Estimates from a network trained on simulations (not simulated directly)

At the ML-r2SCAN and r2SCAN+rVV10 level, Ag$_{2}$ScInSe$_{4}$ (silver scandium indium selenide) (I$\bar{4}$) shows an ε(0) of 9. At the ML-r2SCAN+rVV10 level, Ta-terminated Ta$_{2}$N(10$\bar{1}$1) covered by Ir(111) (remark: this method failed a lab check) shows an interface separation energy of 5.8 J/m². According to ML-r2SCAN on a learned potential's paths, Sr diffusion via vacancies in Sr$_{2}$GeAsN (P2$_{1}$/m) (ion charge: 3, path: the easiest) has an activation energy for migration of 1.0 eV. At the ML-r²SCAN level, Pd3FN (R3c) shows a bulk modulus K of 143 GPa.